Surrogate-model predictions for materials that may not exist (not calculations).

We ran ML-DFT (r2SCAN) on PrThPt (P63mc) and found that its elastic modulus c13 is 57 GPa. When tetragonal silver cobalt selenide Ag3CoSe4 (I-42m) is calculated with ML-DFT (r2SCAN), the elastic modulus c13 is 53 GPa. When rhombohedral Sr-Cu-Au compound SrCuAu2 (R-3m) is calculated with ML-DFT (r2SCAN), the elastic modulus c13 is 39 GPa. We ran ML-DFT (r2SCAN) on rhombohedral copper ruthenium oxide Cu3RuO6 (R-3) and found that its elastic modulus c13 is 131 GPa. We ran ML-DFT (r2SCAN) on monoclinic scandium niobium phosphide Sc5NbP5 (C2/m) and found that its elastic modulus c13 is 61 GPa. We ran ML-DFT (r2SCAN) on monoclinic zinc tungsten oxide Zn3W2O9 (P21/m) and found that its elastic modulus c13 is 36 GPa. We ran ML-DFT (r2SCAN) on hexagonal Ag2BiAsPd4 (P-6m2) and found that its elastic modulus c13 is 98 GPa. When monoclinic C10H22O2 (P21/c) is calculated with ML-DFT (r2SCAN), the elastic modulus c13 is 8 GPa. When orthorhombic praseodymium bismuth germanide PrBiGe (Pnma) is calculated with ML-DFT (r2SCAN), the elastic modulus c13 is 38 GPa. When rhombohedral Te4PdGa2Au (R-3m) is calculated with ML-DFT (r2SCAN), the elastic modulus c13 is 40 GPa. When tetragonal Nb-Mn-Ni compound NbMn2Ni9 (P4/mmm) is calculated with ML-DFT (r2SCAN), the elastic modulus c13 is 159 GPa. When Ba2Sr16La6Cu3Ag (P3m1) is calculated with ML-DFT (r2SCAN), the elastic modulus c13 is 8 GPa. We ran ML-DFT (r2SCAN) on orthorhombic titanium copper iridium nitride Ti2CuIrN2 (Pmmm) and found that its elastic modulus c13 is 150 GPa. We ran ML-DFT (r2SCAN) on trigonal Zr-Pd-Pt-Al compound Zr2PdPt3Al2 (P3m1) and found that its elastic modulus c13 is 125 GPa. We ran ML-DFT (r2SCAN) on Ru3Ir (P63/mmc) and found that its elastic modulus c13 is 190 GPa. We ran ML-DFT (r2SCAN) on monoclinic MnTiVTe2S2 (Cm) and found that its elastic modulus c13 is 28 GPa. We ran ML-DFT (r2SCAN) on Ba3Sr6Ca4Y2Al6 (P-3) and found that its elastic modulus c13 is 13 GPa. When hexagonal lanthanum mercury aluminum selenide La3HgAlSe7 (P63) is calculated with ML-r2SCAN+rVV10, the elastic modulus c13 is 40 GPa. We ran ML-r2SCAN+rVV10 on Y3Te4 (R3m) and found that its elastic modulus c13 is 18 GPa. When orthorhombic Ho-Mg-Ir compound Ho2MgIr3 (Cmmm) is calculated with ML-DFT (r2SCAN), the elastic modulus c13 is 111 GPa. We ran ML-DFT (r2SCAN) on hexagonal zirconium zinc telluride Zr6ZnTe2 (P-62m) and found that its elastic modulus c13 is 77 GPa. When orthorhombic strontium tantalum antimonide Sr3Ta4Sb4 (Immm) is calculated with ML-r2SCAN+rVV10, the elastic modulus c13 is 36 GPa. When tetragonal La-Zr-In-Ru compound La8Zr7In12Ru (P4/mmm) is calculated with ML-DFT (r2SCAN), the elastic modulus c13 is 52 GPa. When orthorhombic Sr14Mn7In5Bi7Te3S35 (Cmc21) is calculated with ML-r2SCAN+rVV10, the elastic modulus c13 is 30 GPa. When rhombohedral ordered LaSb0.5P0.5 (R-3m) is calculated with ML-r2SCAN+rVV10, the elastic modulus c13 is 49 GPa. When orthorhombic strontium manganese telluride Sr2MnTe6 (Amm2) is calculated with ML-DFT (r2SCAN), the elastic modulus c13 is 22 GPa. We ran ML-DFT (r2SCAN) on LaMg3Mn4 (R3m) and found that its elastic modulus c13 is 22 GPa. When hexagonal Ho-In compound HoIn2 (P6/mmm) is calculated with ML-DFT (r2SCAN), the elastic modulus c13 is 43 GPa. We ran ML-DFT (r2SCAN) on orthorhombic thorium tin selenide Th10Sn11Se9 (Amm2) and found that its elastic modulus c13 is 55 GPa. We ran ML-r2SCAN+rVV10 on Sn4GeSbI (Fdd2) and found that its elastic modulus c13 is 23 GPa. We ran ML-r2SCAN+U on Sc2AlCrO6 (P21212) and found that its elastic modulus c13 is 138 GPa. When orthorhombic cupric metaphosphate (Immm) is calculated with ML-DFT (r2SCAN), the elastic modulus c13 is 24 GPa.